Within ML-r2SCAN, Al5 Ba1 Ir2 (Immm) is found to have a bulk-to-shear modulus ratio of 1.4.

Cu3 In7 La6 P6 S33 (P2₁) was studied in ML-r2SCAN+rVV10, where its VB1–VB2 splitting in the spin channel of the VBM equals 0.01 eV.

Within ML-r2SCAN+rVV10, a P6₃/mmc C (0001)/Pnnm CuSe₂ (010) stack is found to have a contact potential Vc of -0.8 eV.

Mg2 Ni3 (R3̄m) was studied in ML-r2SCAN, where its density of states at the Fermi energy equals 0.7 per eV per atom.